These calculated values have been blurred a little, so none is exact

approximate HSE06 gives a silicon atom occupying an yttrium site in bixbyite Y2O3 a (+1/-1) level measured from the valence band maximum of 4.69 eV.
approximate HSE06 gives W at a site normally held by Hf immediately neighbouring a single Mg atom replacing Hf in monoclinic HfO2 (remark: the host may rearrange around Mg_Hf–W_Hf(+2); the host may rearrange around Mg_Hf(+2)) a binding energy with the Fermi level at the host's own trapped hole's level of -0.34 eV.
approximate HSE06 predicts that the first-neighbour pair formed by a single In atom replacing Si and Co at an interstitial site in diamond cubic Si (space group Fd-3m) has a binding energy (positive if they attract) (In_Si(-1) + Co_i(+1) → In_Si–Co_i(0)) of 0.6 eV.
approximate HSE06 gives the C_O-Ge_Si pair in alpha-quartz SiO2 (remark: C_O–Ge_Si can rearrange into a lower defect) a transition level for -1/-2 relative to the VBM of 5.9 eV.
approximate HSE06 predicts that substitutional S on the O sublattice beside a Cl_O substitution in beta-Ga2O3 (space group C2/m) has a binding energy (positive if they attract) (between neutral defects) of -0.62 eV.
approximate HSE06 gives Ga on Hf's site next to Y on Zr's site in HfZrO4 (space group Pc) (an ordered alloy) a ε(0/-2) referenced to the valence band edge of 1.19 eV.
approximate HSE06 gives a zirconium vacancy beside a vacant oxygen site in monoclinic ZrO2 a ε(-2/-3) referenced to the valence band edge of 4.89 eV.
approximate HSE06 predicts that a complex of In substituting for Ge and S replacing a Ge atom in diamond-cubic Ge has a binding energy of the complex formed via In_Ge(-1) + S_Ge(+1) → In_Ge–S_Ge(0) of 0.51 eV.
approximate HSE06 gives B(Si) diffusing via V(Si) in charge state 0 in SiC (4H, unpaired electrons: 1) an activation energy for migration (within the (0 0 1) plane) of 6.72 eV.
approximate r2SCAN predicts that Cu hopping via vacancies in Nb (space group Im-3m) (bcc, on Nb's site, paired with a vacancy of Nb) has a diffusion barrier (in all three dimensions) of 0.83 eV.
approximate HSE06 predicts that W on the In site next to a V_In vacancy in crystalline InGaZnO4, with Ga and Zn ordered in rows has a E(+1/0) − E_VBM of 0.96 eV.
approximate HSE06 gives mobile interstitial Cr with charge +1 in zinc-blende ZnS (unpaired electrons: 5) a migration barrier (in all three dimensions) of 0.95 eV.
approximate HSE06 predicts that a single O atom replacing N as a nearest neighbour of the Be-on-Ga substitution in hexagonal GaN has a binding energy (positive if they attract) (Be_Ga(-1) + O_N(+1) → Be_Ga–O_N(0)) of 0.77 eV.
approximate r2SCAN gives Ru interstitial with charge +2 in AlN (space group P63mc) (wurtzite) a kinetic barrier to long-range diffusion (within the (0 0 1) plane) of 3.2 eV.